ML estimates for known or invented materials (not calculations)

ML-DFT-r2SCAN run on melt-quenched amorphous Ge₀.₁₃Sb₀.₂₃Te₀.₄₄Se₀.₂ (remark: a learned potential made the glass) finished: static dielectric constant ε_0 = 30.4
ML-r2SCAN+rVV10 run on melt-quenched amorphous HfSiOxNy (Hf:Si = 91:9, O:N = 59:41) (remark: a learned potential made the glass) finished: density ρ = 9.47 g/cc
ML-HSE06 with spin–orbit coupling run on Al₀.₀₆₂₅Ga₀.₉₃₇₅As₀.₁₈₇₅Sb₀.₈₁₂₅/InAlAs (In content 87.5%) heterojunction on a (110) GaAs₀.₃₁₂₅Sb₀.₆₈₇₅ substrate (remark: this method failed a lab check) finished: conduction band step from Al₀.₀₆₂₅Ga₀.₉₃₇₅As₀.₁₈₇₅Sb₀.₈₁₂₅ to In₀.₈₇₅Al₀.₁₂₅As = -0.66 eV
an ML model of a dielectric-dependent hybrid with spin–orbit coupling run on β-Al₁.₂₅In₀.₂₅Ga₀.₅O₃/β-(Al₀.₇₅In₀.₂₅)₂O₃ heterojunction on a (001) β-Al₁.₅In₀.₅O₃ substrate (remark: this method failed a lab check) finished: conduction band step from β-Al₁.₂₅In₀.₂₅Ga₀.₅O₃ to β-Al₁.₅In₀.₅O₃ = 0.15 eV
ML-DFT-r2SCAN run on Ru₂Co₄Ga₆NbLa₇ (R3m, No. 160) finished: formation energy from the elements = -0.40 eV atom⁻¹
ML-DFT-r2SCAN run on Sc₅Sr₂Te₉ (Cmm2, No. 35) finished: bulk elastic modulus = 42.0 GPa
ML-r2SCAN+rVV10 run on melt-quenched amorphous Ta₀.₅Ti₀.₃₁Nb₀.₁₉O₂.₃₄₅ (remark: a learned potential made the glass) finished: Young's modulus = 92 GPa
ML-DFT-r2SCAN run on InLu₃N (Pm-3m, No. 221), (110) slab finished: surface energy = 1.59 J m⁻²
ML-DFT-r2SCAN run on Ga₇NiLa₂ (P4mm, No. 99), (001) slab finished: electron work function = 3.35 eV
ML-r2SCAN+U run on NiSiB₂O₆ (R-3, No. 148), temp. 300 K finished: phonon thermal conductivity of the isotopically pure crystal = 26.5 W/m-K
ML-DFT-r2SCAN run on Ga₁₀Mg₃Ge₃P₁₆ (P-43n, No. 218) (remark: without LO-TO splitting) finished: top zone-centre optical mode = 403 cm^-1
ML-DFT-r2SCAN run on melt-quenched amorphous Al₀.₄₄Ti₀.₃₅Si₀.₁₆Hf₀.₀₅O₁.₇₈ (remark: a learned potential made the glass) finished: static dielectric constant ε_0 = 12.5
an ML model of the study of adsorption in HSE06+D4 (starting from r2SCAN's structures) run on Zr₅As₄ (P6₃/mcm, No. 193), (10-11) slab finished: adsorption energy ΔE_S calculated with HSE06+D4 = -3.42 eV
ML-DFT-r2SCAN run on PtGe2 on AlGaN2(000-1) finished: specific interfacial energy = 1.79 J m⁻²
ML-DFT-HSE06 run on LaSrON (Pbcm, No. 57) finished: estimated bandgap = 2.04 eV
ML-r2SCAN+rVV10 run on C₁₂H₁₅NO₂ (P2₁, No. 4) finished: formation energy from the elements = -0.19 eV atom⁻¹